Predictions of a model fitted to DFT for real and hypothetical materials (not simulated directly)

Q: What does ML-r²SCAN on a learned potential's paths give for interstitial Gd diffusion in cubic Gd3Y5O12 (Ia-3d) (ion charge: 3, path: the easiest)?
A: The activation energy for migration is 1.78 eV.

Task: estimate the ML-r²SCAN on a learned potential's paths result for N diffusion via vacancies in orthorhombic Ti2W3N5 (Ama2) (path: the easiest).
Answer: activation energy for migration 3.21 eV

Q: What does ML-r²SCAN on a learned potential's paths give for Ag migration by the vacancy mechanism in K2Ag2SiS4 (Fddd) (charge: 1, path: the easiest)?
A: The activation energy for migration is 0.70 eV.

Q: What does ML-HSE06 on a learned potential's paths give for Na migration by the vacancy mechanism in Na2Ho2B2TeO10 (P21/c) (charge: 1, path: the easiest)?
A: The activation energy for migration is 0.72 eV.